BrSb$_{3}$ [Pm$\bar{3}$m], Sb_Br + Br_Sb antisite pair, charge: 0; ML-DFT (r2SCAN); energy to exchange two nearby atoms: 0.29 eV
Zn2SnSiAs4 [I-4], Si and Sn on each other's sites, charge: 0; ML-DFT (r2SCAN); energy to exchange two nearby atoms: 0.04 eV
NiZnSn [F$\bar{4}$3m], Sn_Zn + Zn_Sn antisite pair, charge: 0; ML-DFT (r2SCAN); energy to exchange two nearby atoms: 0.63 eV
ScNb$_{2}$Si$_{2}$ [P4/mbm], Sc_Nb + Nb_Sc antisite pair, charge: 0; ML-DFT (r2SCAN); energy to exchange two nearby atoms: 1.00 eV
Ti$_{3}$O$_{3}$N [Pm$\bar{3}$m], Ti_N + N_Ti antisite pair, charge: 0; ML-DFT (r2SCAN); energy to exchange two nearby atoms: 9.85 eV
Y$_{6}$Rh$_{5}$Cu [Cmmm], Y_Rh + Rh_Y antisite pair, charge: 0; ML-DFT (r2SCAN); energy to exchange two nearby atoms: 2.71 eV
SrMgSi [P4/nmm], Mg_Si + Si_Mg antisite pair, charge: 0; ML-DFT (r2SCAN); energy to exchange two nearby atoms: 3.28 eV
NiAl$_{32}$Sb$_{32}$ [P$\bar{4}$3m], Al_Ni + Ni_Al antisite pair, charge: 0; ML-DFT (r2SCAN); energy to exchange two nearby atoms: 0.96 eV
CoTe [P63/mmc], Co and Te on each other's sites, charge: 0; ML-DFT (r2SCAN); energy to exchange two nearby atoms: 4.74 eV
ScCoP$_{4}$ [Pbam], P_Co + Co_P antisite pair, charge: 0; ML-DFT (r2SCAN); energy to exchange two nearby atoms: 3.18 eV
Mo$_{2}$MnB$_{2}$ [Immm], Mo_Mn + Mn_Mo antisite pair, charge: 0; ML-DFT (r2SCAN); energy to exchange two nearby atoms: 0.78 eV
H24C23O7 [P-3m1], O and H on each other's sites, charge: 0; ML-DFT (r2SCAN); energy to exchange two nearby atoms: 0.70 eV
PrCuSi [P63/mmc], Cu–Pr antisite pair, charge: 0; ML-DFT (r2SCAN); energy to exchange two nearby atoms: 4.52 eV
Zr12Ni2GeP3 [P4/mcc], P and Zr on each other's sites, charge: 0; ML-DFT (r2SCAN); energy to exchange two nearby atoms: 3.14 eV
Hf$_{2}$Pd$_{12}$P$_{7}$ [P$\bar{6}$], Hf_Pd + Pd_Hf antisite pair, charge: 0; ML-DFT (r2SCAN); energy to exchange two nearby atoms: 1.10 eV
TaSn$_{2}$ [Fddd], Ta_Sn + Sn_Ta antisite pair, charge: 0; ML-DFT (r2SCAN); energy to exchange two nearby atoms: 2.55 eV